Every entry in this file is a machine-learned estimate of what the listed functional would return, not a calculated or measured result. Some random noise has been added.

Here the solute segregation energy (energy with the dopant at its preferred interface site less that with it in the semiconductor) for the CuS2 (relaxed from COD 9000742)/Si(001) interface with Ge occupying one Si site (remark: an idealized interface) is given by surrogate r2SCAN as 0.08 eV.
For reference, the surrogate r2SCAN bulk-to-interface transfer energy (dopant energy at the best interface site minus that in the semiconductor) for the Y2Au/Si(001) interface with a substitutional Ga atom (remark: an idealized interface) is -1.3 eV.
Here the interface segregation energy (lowest-energy interface site minus semiconductor bulk site) for N substituting for Ge at the buried interface of Pt3Si-covered Ge(001) (remark: an idealized interface) is given by surrogate r2SCAN as about -1.0 eV.
The surrogate r2SCAN number for the best-site segregation energy (interface minus semiconductor interior) of one Ag atom in an interstitial position where Ga meets Si(111) (remark: an idealized interface) is -2.3 eV.
Within surrogate HSE06, the pairwise binding energy for Cu substituting for Ge immediately neighbouring substitutional Al in Ge (remark: all defects neutral) comes to 0.10 eV.
Our surrogate r2SCAN estimate of the segregation energy (best interface site versus semiconductor bulk, negative values favour pile-up) for substitutional Mg on the Si site at the interface that Si(110) forms with PdSn3 (remark: an idealized interface) is about -3.2 eV.
The surrogate r2SCAN data give the interface segregation energy (referenced to the dopant inside the semiconductor, negative if the best interface site attracts it) for S on the Si sublattice at the buried interface of Ti2AlN-covered Si(110) (remark: an idealized interface) as -3.4 eV.
Surrogate HSE06 predicts the pair binding strength (energy by which the neutral pair lies below its separate neutral constituents) for SiGe with one Cu atom in place of a host Ge atom sitting right next to F occupying one Si site to be 1.6 eV.
For reference, the surrogate r2SCAN dopant segregation energy for an interstitial Li atom at the Ta/Si(110) interface (remark: an idealized interface) is -0.6 eV.
For the Ag-on-Si substitution with one H atom in an interstitial position as its nearest neighbour in SiGe (remark: all defects neutral), the defect-pair binding energy expected from surrogate HSE06 is about 1.54 eV.
Based on surrogate r2SCAN+rVV10, the interfacial work of separation for Al3Sc(111) bonded to Ti-ended TiB2(0001) (aluminium diboride structure) with N at a dose of 9.7e14 cm^-2 in between (remark: this method has passed no lab check, and failed one on pairs that react) is estimated at about 3.7 J/m2.
Result for La at a site normally held by Ti with Zr substituting for Sr as its nearest neighbour in SrTiO3, surrogate HSE06 level, binding energy (neutral pair relative to its separate neutral parts, positive if bound): 4.37 eV.
The surrogate HSE06 number for the incremental binding energy (separate cluster and interstitial minus the combined complex, all neutral) of silicon containing interstitial Mn attached to a vacancy decorated with two Mg on adjacent substitutional sites is about 2.76 eV.
System: the Mo (bcc)/Si(001) interface with the O interstitial (remark: an idealized interface); functional: surrogate r2SCAN; dopant segregation energy: -0.4 eV.
In surrogate HSE06, the stepwise interstitial binding energy associated with a single Cr interstitial held at a monovacancy with one Al substituted in its first shell in Si (remark: all defects neutral) is 2.32 eV.
